Estimates for ideal, clean interfaces

Formula & Functional & Remark & Result \\
\hline
film of Pb(001) on Fe2P-structured Pd$_{2}$Si(0001) & estimated r²SCAN+rVV10 & this method has passed no lab check, and failed one on pairs that react & ideal work of separation (W$_{sep}$) 1.8 J/m² \\
Pnma LaYO3(110) on Fddd Ag2SeO4(001) & estimated r²SCAN+rVV10 & - & separation work 1.3 J/m² \\
rhombohedral RbHoSe$_{2}$(10$\bar{1}$1) covered by L12-ordered CuAu$_{3}$(100) & estimated r²SCAN+rVV10 & this method failed a lab check: work of separation & separation work 1 J/m² \\
Fd-3m NdPt2(100) on Fm-3m BaSe(100) & estimated r²SCAN+rVV10 & this method failed a lab check: work of separation & separation work 1.1 J/m² \\
Fm-3m Li2S(111) on P63/mmc BN(0001) & estimated r²SCAN+rVV10 & - & separation work 0.3 J/m² \\
orthorhombic PbO(100) covered by α-Tl(10$\bar{1}$0) & estimated r²SCAN+rVV10 & this method failed a lab check: work of separation & separation work 0.4 J/m² \\
P4/nmm PrOI(001) on P-4m2 HgCdTe2(001) [zincblende (100)] & estimated r²SCAN+rVV10 & - & separation work 0.2 J/m² \\
film of Cu(001) on ilmenite-structured ZnTiO$_{3}$(0001) & estimated r²SCAN+rVV10 & this method failed a lab check: a work of adhesion's change between two substrates & ideal work of separation (W$_{sep}$) 1.3 J/m² \\
film of Sc(0001) on rhenium diboride-structured ReB$_{2}$(10$\bar{1}$0) & estimated r²SCAN+rVV10 & this method has passed no lab check, and failed one on pairs that react & ideal work of separation (W$_{sep}$) 5 J/m² \\
I41md NbP(001) on P63/mmc Co(0001) & estimated r²SCAN+rVV10 & - & separation work 4.3 J/m² \\
Fm-3m La(111) on Pm-3m HoHg(111) & estimated r²SCAN+rVV10 & - & separation work 2.1 J/m² \\
tetragonal FePt(001) covered by C49 ZrSi$_{2}$(010) & estimated r²SCAN+rVV10 & - & separation work 5.1 J/m² \\
Rh(001) on Zr-ended CaZrO3(010) (orthorhombic perovskite structure) & estimated r²SCAN+rVV10 & this method failed a lab check: a work of adhesion's change between two substrates & ideal work of separation (W$_{sep}$) 1.8 J/m² \\
rock-salt NbN(100) covered by hexagonal Zn(0001) & estimated r²SCAN+rVV10 & - & separation work 1.2 J/m² \\
tetragonal FePt(101) covered by tetragonal CoPt(001) & estimated r²SCAN+rVV10 & - & separation work 4.4 J/m² \\
zircon-type HfSiO$_{4}$(100) covered by hexagonal LiPd(10$\bar{1}$0) & estimated r²SCAN+rVV10 & this method failed a lab check: work of separation & separation work 1.1 J/m² \\
cubic antiperovskite K$_{3}$OI(100) covered by FeB-type ZrGe(110) & estimated r²SCAN+rVV10 & this method failed a lab check: work of separation & separation work 1.7 J/m² \\
hexagonal PbI$_{2}$(0001) covered by trigonal CaZn$_{2}$As$_{2}$(10$\bar{1}$1) & estimated r²SCAN+rVV10 & - & separation work 0.2 J/m² \\
t-HfO$_{2}$(101) covered by cubic Ir(111) & estimated r²SCAN+rVV10 & this method failed a lab check: work of separation & separation work 1.6 J/m² \\
monoclinic V$_{2}$O$_{5}$(001) covered by Fe2P-type Pd$_{2}$Si(0001) & estimated r²SCAN+rVV10 & this method failed a lab check: work of separation & separation work 1.2 J/m² \\
inverse perovskite Ti$_{3}$AlN(100) covered by cubic HfRu(110) & estimated r²SCAN+rVV10 & - & separation work 3.6 J/m² \\
cubic ZrC(100) covered by cubic CoGa(110) & estimated r²SCAN+rVV10 & - & separation work 2.2 J/m² \\
cubic RuAl(110) covered by tetragonal V$_{3}$B$_{2}$(110) & estimated r²SCAN+rVV10 & - & separation work 6.4 J/m² \\
orthorhombic LaGaO$_{3}$(110) covered by hexagonal Ru(0001) & estimated r²SCAN+rVV10 & this method failed a lab check: work of separation & separation work 1.4 J/m² \\